README: all listed values are machine-learned estimates of what the stated method would give and should not be cited as calculations or measurements. Some random noise has been added.

ML-r2SCAN bulk-to-interface transfer energy (dopant energy at the best interface site minus that in the semiconductor) for an extra vanadium atom between lattice sites where amorphous ScTaO4 meets Si(001) (remark: an idealized interface; a learned potential made the glass): -1.57 eV.
The ML-r2SCAN functional places the interface segregation energy (referenced to the dopant inside the semiconductor, negative if the best interface site attracts it) for the In_Si substitutional defect located at the Si(111)/LaRh3 boundary (remark: an idealized interface) at -1.7 eV.
Evaluating the interface segregation energy (lowest-energy interface site minus semiconductor bulk site) for substitutional Bi on the Si site at the interface that Si(110) forms with Ag (fcc) (remark: an idealized interface) with ML-r2SCAN gives -1.3 eV.
With ML-r2SCAN, the interface segregation energy (referenced to the dopant inside the semiconductor, negative if the best interface site attracts it) for C at a site normally held by Ge at the buried interface of ZrN-covered Ge(001) (remark: an idealized interface) is -0.39 eV.
Evaluating the dopant segregation energy (positive if the dopant prefers the semiconductor interior to every interface site) for an extra Au atom between lattice sites located at the Si(110)/Ni3Ge boundary (remark: an idealized interface) with ML-r2SCAN gives -2.3 eV.
Modelling an interface between amorphous In0.8Nb0.2O1.7 and Si(001) containing an interstitial Pd atom (remark: an idealized interface; a learned potential made the glass) with ML-r2SCAN, one finds that the best-site segregation energy (interface minus semiconductor interior) is -1.26 eV.
The entry for an interface between ScRh3 (relaxed from COD 2310176) and Si(110) containing the O_i defect (remark: an idealized interface) records the ML-r2SCAN segregation energy as about -0.4 eV.
ML-r2SCAN predicts the segregation energy per atom (most stable interface position minus a position inside the semiconductor) for one Sn atom in place of a host Si atom at the junction of TiSi2 and SiGe(110) (remark: an idealized interface) to be -0.27 eV.
